According to ML-DFT-r2SCAN, monoclinic K3TiAgBi6O17 (C2/c, No. 15) has a mean electron mass of 0.91 m_e. At the ML-r²SCAN+rVV10 level, the (10-1) face of monoclinic KRbIn2Te3 (P2/m, No. 10) shows a surface energy of 0.31 J/m2. At the ML-r²SCAN on a learned potential's paths level, interstitial magnesium (Mg_i) diffusion in cubic MgGa2O4 (Fd-3m, No. 227) (ion charge: 2, path: the easiest) shows a migration barrier of 0.51 eV. At the ML-DFT-r2SCAN level, neutral V_O in triclinic Np2S2O11 (P-1, No. 2) (O-rich) shows a defect formation energy of 2.15 eV. At the ML-DFT-r2SCAN level, rhombohedral Ge5O(AsO4)6 (R-3m, No. 166) shows a bulk modulus of 76 GPa. According to ML-DFT-r2SCAN, monoclinic Mn3Ga27Ni26Rh12 (P21, No. 4) has a shear modulus of 68 GPa. At the ML-DFT-r2SCAN level, rhombohedral RbNa(BF4)2 (R-3m, No. 166) shows an electronic permittivity of 1.86. According to ML-DFT-r2SCAN, paired Al-on-Pd and Pd-on-Al antisites in cubic Pu6Pd7Al16 (Fm-3m, No. 225) (charge: 0) has an energy to exchange two nearby atoms of 0.72 eV. At the ML-r²SCAN+rVV10 level, triclinic LiTl2In3F12 (P-1, No. 2) shows a shear modulus of 20.7 GPa. According to ML-r²SCAN+rVV10, glassy SiC (atomic ratio Si:C = 63:37, 2.389 g/cm3) (remark: a learned potential made the glass) has a formation energy of 0.30 eV/atom. At the ML-DFT-r2SCAN level, triclinic LaYb3Sc4Ag8S16 (P-1, No. 2) shows a hole mass of 1.29 m_e. At the ML-DD-RSH-CAM with spin-orbit coupling level, monoclinic BaYAlTiO6 (Pc, No. 7) shows an estimated band gap of 5.52 eV. According to ML-r²SCAN+rVV10, orthorhombic Sn2Sb2Se5 (Pnma, No. 62) has an energy of formation of -0.34 eV/atom. According to ML-DFT-r2SCAN, largely disordered Cd on amorphous ZrO2 (remark: a learned potential made the glass; this method failed a lab check) has an effective work function of 3.88 eV. According to ML-r²SCAN+rVV10 with HSE06 band edges, the Pnma SrY2O4(100)/R-3m RbNdS2(0001) interface (remark: 4f levels left out) has a valence offset (film less substrate) of -0.81 eV. According to ML-r²SCAN+rVV10, melt-quenched amorphous Fe–Mo (71 at.% Fe and 29 at.% Mo, 1.868 g/cm3) (remark: a learned potential made the glass) has a formation energy of 0.36 eV/atom.